Output of a DFT surrogate for real and hypothetical materials (not calculations)

Crystal  Space group  Method  Result
MgAu2Al2  Pmmn  ML-r²SCAN  plasma frequency 6.56 eV
MnBePt intermetallic  P63/mmc, no. 194  ML-r²SCAN  plasma energy in r2SCAN 5.21 eV